Estimated by a model fitted to DFT

P63/mmc La(0001) on Cmcm V2B3(111) by surrogate r²SCAN+rVV10 => separation work 3.13 J/m^2
trigonal BaZnO₂(011̄2) on top of cubic InP(100) by surrogate r²SCAN+rVV10 => separation work 1.34 J/m^2
orthorhombic PtGe₂(110) on top of orthorhombic SrZrO₃(001) by surrogate r²SCAN+rVV10 (remark: this method failed a lab check: work of separation) => separation work 1.29 J/m^2
cubic CuBr(110) on top of orthorhombic Au₂O₃(110) by surrogate r²SCAN+rVV10 => separation work 1.87 J/m^2
Fm-3m Ir(110) on P6/mmm HfB2(11-20) by surrogate r²SCAN+rVV10 => separation work 4.99 J/m^2
I41/amd Mo2N(001) on I4/mmm Rb2HgO2(001) by surrogate r²SCAN+rVV10 (remark: this method failed a lab check: work of separation) => separation work 0.36 J/m^2
tetragonal Si₃Ge(110) [diamond structure (100)] on top of monoclinic As₂Te₃(001) by surrogate r²SCAN+rVV10 => separation work 1.26 J/m^2
monoclinic TiO(201̄) on top of rhombohedral Ni₃S₂(101̄1) by surrogate r²SCAN+rVV10 => separation work 2.22 J/m^2
tetragonal Zr₂Ni(211) on top of cubic Li₂Te(110) by surrogate r²SCAN+rVV10 (remark: this method failed a lab check: work of separation) => separation work 1.21 J/m^2
1T-PtTe₂(0001) on top of MgCu2-type ScNi₂(111) by surrogate r²SCAN+rVV10 => separation work 2.27 J/m^2
Fm-3m Ca(100) on R-3m Sr3P2O8(0001) by surrogate r²SCAN+rVV10 (remark: this method failed a lab check: work of separation) => separation work 0.5 J/m^2
tetragonal FeNi(101) on top of cubic Nb₃Sn(111) by surrogate r²SCAN+rVV10 => separation work 3.49 J/m^2
cubic YZn(100) on top of rhombohedral PdCoO₂(011̄2) by surrogate r²SCAN+rVV10 => separation work 3.7 J/m^2
orthorhombic LaRh(001) on top of trigonal MgBr₂(0001) by surrogate r²SCAN+rVV10 (remark: this method failed a lab check: work of separation) => separation work 0.35 J/m^2
cubic BaNbO₃(111) on top of hexagonal NiAs(101̄0) by surrogate r²SCAN+rVV10 => separation work 2.45 J/m^2
face-centered cubic Au(111) on top of cubic LuMg(111) by surrogate r²SCAN+rVV10 => separation work 3.62 J/m^2